Surrogate-model predictions

## monoclinic HfO2 (P21/c), Na on Hf's site next to interstitial N
estimated DFT-HSE06 results
remark: shallow levels aren't counted
(0/-1) charge transition level above the VBM: 1.87 eV

## 4H-silicon carbide (P6_3mc), complex formed by substitutional Ti on the C site and substitutional vanadium on the Si site
ML-DFT-HSE06 results
association energy for Ti_C⁺¹ + vanadium_Si⁺¹ -> (Ti_C-vanadium_Si)⁺² (energy cost of separating the pair): 0.77 eV